A machine-learned model estimated all of the following values to approximate the stated functional; they are not calculations or measurements. Some random noise has been added.

Turning to the Zn_Si substitutional defect at the interface of Si(110) with an overlayer of Sr (remark: an idealized interface), the ML-r2SCAN segregation energy (minimum dopant energy over interface sites minus its energy within the semiconductor) amounts to -1.89 eV.
The table lists the ML-r2SCAN energy of segregation (dopant at the optimal interface site minus dopant in the semiconductor) for Al on a host lattice site located at the Si(111)/Ta2B (relaxed from COD 1511330) boundary (remark: an idealized interface) as -1.2 eV.
Method: ML-r2SCAN; property: interfacial segregation energy; structure: an interface between amorphous HfO1.22N0.52 and SiGe(001) containing an extra Fe atom between lattice sites (remark: an idealized interface; a learned potential made the glass); value: about -0.4 eV.
The segregation energy (dopant energy at the best interface site minus that inside the semiconductor) for an extra Ta atom between lattice sites located at the Si(001)/ScSb boundary (remark: an idealized interface), according to ML-r2SCAN, is -1.9 eV.
If ML-r2SCAN is used for Zn on a host lattice site placed at the IrGa-on-Si(111) interface (remark: an idealized interface), the resulting dopant segregation energy (best interface site relative to the semiconductor interior, negative if the interface is preferred) is -1.57 eV.
We consider an interstitial Ti atom at the Si(001) face beneath a layer of EuSi2 (remark: an idealized interface), for which the ML-r2SCAN minimum segregation energy (interface minus semiconductor interior, at the most favourable site) is about -2.8 eV.
ML-r2SCAN segregation energy per atom (most stable interface position minus a position inside the semiconductor) for the amorphous Al0.7Ca0.3O1.35/SiGe3(001) heterointerface hosting a single Te atom replacing Si (remark: an idealized interface; a learned potential made the glass): about -1.2 eV.
